Machine-learning estimates, not calculations

hexagonal La2O3 in P-3m1, Ge_{La}-N_{O}; ML-predicted DFT-HSE06; binding energy (positive if they attract) (Ge_La(-1) + N_O(-1) → Ge_La–N_O(-2)): 0.47 eV
wurtzite AlN, Be_{Al}-Nb_{Al}; estimated DFT-HSE06; binding energy (positive if they attract) (Be_Al(-1) + Nb_Al(+1) → Be_Al–Nb_Al(0)): 0.75 eV
β-Si3N4, P_{N}-V_{Si}; ML-estimated DFT-HSE06; binding energy (positive if they attract) (P_N(0) + v_Si(-4) → P_N–v_Si(-4)): 1.62 eV
quartz (SiO2) in P3221, C_{i}-K_{i}; ML-estimated DFT-HSE06; binding energy (positive if they attract) (C_i(-1) + K_i(+1) → C_i–K_i(0)): 2.11 eV
4H-SiC, Be_{C}-P_{C}; ML-estimated DFT-HSE06; binding energy (positive if they attract) (between neutral defects): 2.99 eV
Y2O3 in Ia-3, Ar migration by the interstitial mechanism, bixbyite, charge -2; ML-predicted DFT-r2SCAN; migration barrier: 1.6 eV
zinc-blende CdTe, vacancy-mediated Mo diffusion on the Cd sublattice, 3- charge state; ML-predicted DFT-HSE06; migration barrier: 1.45 eV
rutile GeO2, Cd_{Ge}-Sr_{Ge}; ML-estimated DFT-HSE06 (remark: shallow levels aren't counted); transition level below conduction band (+1/0): 3.4 eV
polar orthorhombic HfO2, vacancy-mediated Fe diffusion on the Hf sublattice, neutral charge state; surrogate DFT-r2SCAN; migration barrier: 2.78 eV
CuAu-I ordered InGaAs2 in P-4m2, Y on Ga's site next to a vacancy of In, an ordered alloy; ML-DFT-HSE06; binding energy (positive if they attract) (Fermi level at mid-gap): 0.39 eV
Si-I, V_{Si}-Fe_{i}; surrogate DFT-HSE06 (remark: shallow levels aren't counted); transition level above valence band (+1/0): 0.12 eV
C in Fd-3m, In on C's site next to Sn on C's site; surrogate DFT-HSE06; binding energy (positive if they attract) (between neutral defects): -0.02 eV
tetragonal rutile SnO2, Be_{Sn}-Si_{Sn}; ML-DFT-HSE06; binding energy (positive if they attract) (Be_Sn(-1) + Si_Sn(0) → Be_Sn–Si_Sn(-1)): 0.61 eV
bixbyite In2O3, Ta_{In}-Y_{In}; ML-predicted DFT-HSE06; binding energy (positive if they attract) (Ta_In(+2) + Y_In(0) → Ta_In–Y_In(+2)): 0.12 eV
zinc-blende ZnTe, vacancy-mediated S diffusion on the Te sublattice, neutral charge state; ML-DFT-r2SCAN; migration barrier: 1.92 eV
theta-Al2O3 in C2/m, Ti_{Al}-Zr_{Al}; ML-DFT-HSE06 (remark: shallow levels aren't counted); transition level above valence band (+2/+1): 3.07 eV
B1 MgO, Al_{Mg}-Ni_{i}; ML-DFT-HSE06; binding energy (positive if they attract) (Al_Mg(+1) + Ni_i(+1) → Al_Mg–Ni_i(+2)): -0.3 eV
monoclinic ZrO2 in P21/c, Y_{Zr}-V_{Zr}; estimated DFT-HSE06 (remark: shallow levels aren't counted); transition level above valence band (-3/-5): 2.29 eV
2H-MoS2, Be_{Mo}-K_{i}; ML-DFT-HSE06; binding energy (positive if they attract) (Be_Mo(-3) + K_i(+1) → Be_Mo–K_i(-2)): 1.54 eV
zinc-blende BAs, migration of the Ti interstitial, 2+ charge state; estimated DFT-r2SCAN; migration barrier: 2.73 eV
ordered Hf0.5Zr0.5O2 in Pc, C_{O}-Sb_{Hf}, long-range-ordered alloy; surrogate DFT-HSE06; binding energy (positive if they attract) (C_O(-2) + Sb_Hf(+1) → C_O–Sb_Hf(-1)): 1.61 eV
tungstenite (WS2) in P63/mmc, As_{W}-Cl_{i}; ML-DFT-HSE06 (remark: shallow levels aren't counted); transition level above valence band (0/-1): 1.44 eV
rhombohedral LaAlO3, Mn_{La}-H_{i}; ML-estimated DFT-HSE06; binding energy (positive if they attract) (Fermi level at the valence band's top): 0.32 eV
HfSiO4 in I41/amd, Sr on Si's site next to Sr on Si's site; ML-estimated DFT-HSE06; binding energy (positive if they attract) (Sr_Si(-1) + Sr_Si(-1) → Sr_Si–Sr_Si(-2)): 0.83 eV